ML-r2SCAN predicts that Fe-P-Co-B glass (28 at.% P, 19 at.% Co and 12 at.% B, balance Fe) (remark: a learned potential made the glass; the modulus is about 15% above a fully relaxed glass's) has a modulus of elasticity in tension of 166 GPa. ML-r²SCAN+rVV10 predicts that amorphous Ge13Sb12Se69Te6 (remark: a learned potential made the glass) has a modulus of elasticity in tension of 15.5 GPa. ML-r²SCAN+rVV10 gives Sb-As-S glass (34 at.% As and 10 at.% S, balance Sb) (remark: a learned potential made the glass) a modulus of elasticity in tension of 31.4 GPa. ML-r²SCAN+rVV10 gives hafnium scandium titanium oxide glass (Hf0.68Sc0.18Ti0.14O1.91) (remark: a learned potential made the glass) a modulus of elasticity in tension of 145 GPa. ML-r2SCAN gives non-crystalline Co-P-Al (13 at.% P and 5 at.% Al, balance Co) (remark: a learned potential made the glass; the modulus is about 15% above a fully relaxed glass's) a modulus of elasticity in tension of 159 GPa. ML-r2SCAN gives non-crystalline Zr-Sn-Ir-Mg (28 at.% Sn, 12 at.% Ir and 9 at.% Mg, balance Zr) (remark: a learned potential made the glass; the modulus is about 15% above a fully relaxed glass's) a modulus of elasticity in tension of 88 GPa. ML-r²SCAN+rVV10 gives amorphous Al61Ti24Sc15 oxide (remark: a learned potential made the glass) a modulus of elasticity in tension of 145 GPa. ML-r²SCAN+rVV10 gives Se-Te-Zr glass (28 at.% Te and 12 at.% Zr, balance Se) (remark: a learned potential made the glass) a modulus of elasticity in tension of 20.2 GPa. ML-r²SCAN+rVV10 gives amorphous B58Sn33P9 oxide (remark: a learned potential made the glass) a modulus of elasticity in tension of 59 GPa. ML-r²SCAN+rVV10 gives amorphous In71Sn25Ge4 oxide (remark: a learned potential made the glass) a modulus of elasticity in tension of 111 GPa. ML-r²SCAN+rVV10 predicts that As-Sb-Te-Se glass (32 at.% Sb, 24 at.% Te and 4 at.% Se, balance As) (remark: a learned potential made the glass) has a modulus of elasticity in tension of 26.0 GPa. ML-r²SCAN+rVV10 predicts that tantalum hafnium aluminum zirconium oxide glass (Ta0.49Hf0.22Al0.16Zr0.13O2.165) (remark: a learned potential made the glass) has a modulus of elasticity in tension of 114 GPa. ML-r²SCAN+rVV10 gives Se-Sb-Ge glass (15 at.% Sb and 6 at.% Ge, balance Se) (remark: a learned potential made the glass) a modulus of elasticity in tension of 15.2 GPa. ML-r²SCAN+rVV10 predicts that aluminum potassium silicon boron oxide glass (Al0.42K0.23Si0.2B0.15O1.37) (remark: a learned potential made the glass) has a modulus of elasticity in tension of 50.2 GPa. ML-r²SCAN+rVV10 predicts that AlZrON glass (29.8 at.% Al, 11.6 at.% Zr, 39.8 at.% O and 18.7 at.% N) (remark: a learned potential made the glass) has a modulus of elasticity in tension of 165 GPa. ML-r²SCAN+rVV10 predicts that Te-Ge-Si-Sb glass (29 at.% Ge, 18 at.% Si and 15 at.% Sb, balance Te) (remark: a learned potential made the glass) has a modulus of elasticity in tension of 33.2 GPa.